Predictions of a model fitted to DFT for materials that may not exist (not calculations):

At the ML-r²SCAN with HSE06 band edges level, Pr at the In position in Cd3In2As2O10 (P1) (at the allowed chemical potentials that minimize its formation energy) (remark: further charges may be stable) shows an energy of defect formation with the Fermi level at the gap centre of 0.52 eV.

According to ML-r²SCAN+rVV10, (Ta₂O₅)₀.₃₇(SiO₂)₀.₃₀₁(CaO)₀.₁₆₄(ZrO₂)₀.₁₆₄ glass (remark: a learned potential made the glass) has an elastic modulus (E) of 85 GPa.

At the ML-HSE06 + spin-orbit coupling level, the InAs₀.₉₃₇₅Sb₀.₀₆₂₅–In₀.₄₃₇₅Al₀.₂₅Ga₀.₃₁₂₅As₀.₁₈₇₅Sb₀.₈₁₂₅ heterointerface, (001) orientation, at the in-plane lattice constant of InSb (remark: this method failed a lab check) shows a valence-band offset (InAs₀.₉₃₇₅Sb₀.₀₆₂₅ minus In₀.₄₃₇₅Al₀.₂₅Ga₀.₃₁₂₅As₀.₁₈₇₅Sb₀.₈₁₂₅) of -0.17 eV.

At the ML-r²SCAN+rVV10 level, a (101̄1)-oriented surface of Eu₆Tl₃Hg₃As₃Pd₅ (R3) shows a surface energy per unit area of 0.92 J m-2.

At the ML model of a dielectric-dependent hybrid + spin-orbit coupling level, the LaAl₀.₅Sc₀.₅O₃–AgTaO₃ heterointerface, (001) orientation, at the in-plane lattice constant of BiScO₃ (remark: this method failed a lab check) shows a valence-band offset (LaAl₀.₅Sc₀.₅O₃ minus AgTaO₃) of -0.68 eV.

According to ML-r²SCAN+rVV10, 2L-Sb₂PS₂ (remark: this method failed a lab check) has a separation energy per unit area of 0.344 J m-2.

At the ML-r²SCAN+rVV10 level, the TiO₂(101) (I4₁/amd)/monoclinic ZnSiO₃(110) interface (remark: this method failed a lab check) shows a work of separation per unit area of 1.07 J m-2.

At the ML-r²SCAN with HSE06's shift level, (SrO)₀.₆₉₃(Al₂O₃)₀.₁₉(P₂O₅)₀.₁₁₈ glass (remark: a learned potential made the glass; this method failed a lab check) shows a predicted Tauc gap of 5.40 eV.

At the ML-r²SCAN+rVV10 with HSE06 band edges level, Li incorporated on the Mg sublattice (Li_Mg) in SrMg₂As₂ (P3̄m1) (growth conditions giving the lowest defect formation energy) (remark: further charges may be stable) shows an energy of defect formation with the Fermi level at the gap centre of -0.04 eV.

According to ML-r²SCAN+U and HSE06, BaCe2O4 (Pnma) has a static ε_r of 23.3.

According to ML-DFT (r2SCAN), AgIr₇N₁₆ (R3m) has an intraband plasma frequency of 2.71 eV.

At the ML-hybrid DFT (HSE06) level, a (011)-oriented surface of Si₃₁P₂Se₃₁S₃₂ (P1) (from the bulk band edges) shows an ionization potential of 6.14 eV.

At the ML-DFT (r2SCAN) level, Pb₂CoSi₂O₇ (P1̄) shows a high-frequency dielectric constant of 3.90.

According to ML-r²SCAN+rVV10, F-43m AlAs(110) on P4/nmm LaCuOSe(100) (remark: this method failed a lab check) has a work of separation per unit area of 0.81 J m-2.

At the ML-r²SCAN+U level, Ni3Fe2O6 (C2/m) (remark: without LO-TO splitting) shows a maximum zone-center phonon frequency (no LO-TO splitting) of 595 cm⁻¹.

At the ML-DD-RSH-CAM with spin-orbit coupling level, GaNbMoO₇ (Pc) shows a predicted energy band gap of 4.35 eV.

According to ML-DFT (r2SCAN), Te₀.₅₁Si₀.₄₉O₁.₂₆₃N₀.₄₉₁ glass (remark: a learned potential made the glass) has a zero-frequency dielectric constant of 11.8.

According to ML-DFT (r2SCAN), the (100) surface of MnPd3 (I4/mmm) has a work function φ of 4.60 eV.

According to ML-r²SCAN+U and HSE06, HgNiO₂ (P6₃/mmc) has a static ε_r of 9.3.

At the ML-r²SCAN+rVV10 level, (SiO₂)₀.₅₃₄(B₂O₃)₀.₂₃₃(Na₂O)₀.₁₃₇(TiO₂)₀.₀₉₆ glass (remark: a learned potential made the glass) shows a density (d) of 2.26 g/cm³.

At the ML-r²SCAN+U level, Sc₃CuAu₂O₆ (P1) shows a shear modulus G of 45.3 GPa.

At the ML-DFT (r2SCAN) level, a (21̄1̄4)-oriented surface of MgPtNpO₆ (P3̄1c) shows a r²SCAN ΔE_ads(F) of 0.21 eV.

According to ML-DFT (r2SCAN), SrAlB₃O₇ (Cmme) has a m_e* of 0.76 m_0.

According to ML-r²SCAN+rVV10, Cs₂(Pb₆HO₄Cl₂)₂(Pb₆H₂O₄Cl₂)·6H₂O (P1̄) has an effective mass (holes) of 5.2 m_0.

At the ML model of a learned potential level, Si₀.₆₉Sr₀.₃₁O₁.₂₀₈N₀.₃₂₁ glass shows a mass per unit volume of 3.20 g/cm³.

At the ML-DFT (r2SCAN) level, Pd in Al at 450 K shows a GB segregation free energy of -0.39 eV.

According to ML-HSE06 + spin-orbit coupling, the InAs₀.₀₆₂₅P₀.₉₃₇₅–In₀.₃₁₂₅Al₀.₆₈₇₅As₀.₇₅P₀.₂₅ heterointerface, (001) orientation, at the in-plane lattice constant of GaSb (remark: this method failed a lab check) has a conduction-band offset (In₀.₃₁₂₅Al₀.₆₈₇₅As₀.₇₅P₀.₂₅ minus InAs₀.₀₆₂₅P₀.₉₃₇₅) of 0.47 eV.

According to ML-DFT (PBEsol), YGe2 (I41/amd) has a bulk resistivity at room temperature of 41.6 micro-ohm cm.

According to ML-r²SCAN+rVV10 with HSE06 band edges, Pm-3m RbCaF3(110) on Pm-3m Ca3BiN(110) has a valence-band offset (RbCaF₃ minus Ca₃BiN) of -7.25 eV.

At the ML-DFT (r2SCAN) level, Sc₃PdRh (P2) shows a compression modulus of 100 GPa.

According to ML-r²SCAN with HSE06's shift, As₇Sb₁₆Se₈S₆₉ glass (remark: a learned potential made the glass; this method failed a lab check) has a predicted Tauc gap of 1.78 eV.

At the ML-r²SCAN+rVV10 with HSE06 band edges level, MoSi₂N₄ monolayer on a Td-WTe₂ electrode (remark: this method failed a lab check) shows a Schottky barrier Φ_n of 0.95 eV.